amorphous Nb70Hf22Zr8 oxide / ML-r²SCAN (remark: a learned potential made the glass) / static dielectric constant: 21.5
K0.5Ag0.5Ta0.5Nb0.5O3/PbTi0.25Ge0.75O3 heterojunction (substrate: KTa0.75Sb0.25O3(001)) / an ML model of a dielectric-dependent hybrid+SOC (remark: this method failed a lab check) / electron barrier from the first layer into the second: 0.14 eV
Ba2CeThSb4 (Fmm2) / ML-r²SCAN+rVV10 / bulk modulus: 46.2 GPa
melt-quenched amorphous tantalum aluminum niobium oxide (Al/(Ta+Al+Nb) = 0.34, Nb/(Ta+Al+Nb) = 0.22) / ML-r²SCAN+rVV10 (remark: a learned potential made the glass) / formation energy: -3.03 eV/atom
Sr2BiScO6 (P2_1/c), vanadium on the Bi site, at the defect's most favorable μ limit / ML-r²SCAN with HSE06 band edges (remark: further charges may be stable) / formation energy with Fermi level in mid gap: 1.15 eV
Ta3B2(110) [P4/mbm] with a NiGe(001) [Pnma] overlayer, lattice match 2 / ML-r²SCAN+rVV10 (remark: this method failed a lab check) / work of separation: 4.12 J/m²
β-AlIn0.5Ga0.5O3/β-Al1.5In0.25Ga0.25O3 heterojunction (substrate: β-Al1.5Ga0.5O3(010)) / an ML model of a dielectric-dependent hybrid+SOC (remark: this method failed a lab check) / electron barrier from the first layer into the second: 1.10 eV
YCo4As2P (Imm2), (010) surface / an ML model of the study of adsorption in HSE06+D4 (starting from r²SCAN+rVV10's structures) / adsorption energy of CO by HSE06+D4: -2.08 eV
Sr2Bi2Se5 (P-3m1), (10-11) slab / ML-r²SCAN+rVV10 / ionization potential: 5.13 eV
Ba3MgIr2O9 (P4/mmm) / ML-r²SCAN / shear modulus: 81 GPa
lanthanum gallium garnet (Ia-3d), La interstitial / ML-r²SCAN with HSE06 band edges (remark: further charges may be stable) / transition level above valence band (+1/0): 4.89 eV
Mo(110) on ZrO2-ended BaZrO3(001) (cubic perovskite structure) / ML-r²SCAN+rVV10 (remark: this method failed a lab check) / work of separation: 1.62 J/m²